A machine-learned model estimated all of the following values to approximate the stated functional; they are not calculations or measurements. Some random noise has been added.

Going by ML-predicted r2SCAN, the relaxed separation work (lower of the values for leaving the impurity on the film or on the substrate) for Re(0001) on tetragonal zirconia-type HfO2(101) with P at a coverage of 3/4 ML trapped beneath the film (remark: not checked against measurements) should be 0.7 J/m².
The ML-predicted r2SCAN+rVV10 value of the work of separation for Sb(0001) in contact with FeSi-type CoSi(001) across an interface containing N at 1.33 monolayer coverage (remark: this method has passed no lab check, and failed one on pairs that react) is about 0.51 J/m².
Using ML-predicted r2SCAN, we find that the relaxed work of separation (cost per unit area of detaching the film, with the impurity on the more favourable face) for the Pt(111)/lithium niobate-type LiNbO3(11-20) junction incorporating F at 12.2 atoms per nm² (remark: not checked against measurements) is about 1.1 J/m².
For the segregation energy for an extra Cr atom between lattice sites at an interface site in the TiCr2/Si(111) stack (remark: an idealized interface), the ML-predicted r2SCAN value is -2.8 eV.
Result for the nearest-neighbour pair of an extra Cl atom between lattice sites and the Fe interstitial in rutile TiO2, ML-predicted HSE06 level, pair stabilization energy (energy saved by combining two neutral defects into a neutral complex): about 2.77 eV.
Here the pair binding energy for a defect pair in Ge with a single Te atom replacing Ge next to P occupying one Ge site (remark: all defects neutral) is given by ML-predicted HSE06 as 0.8 eV.
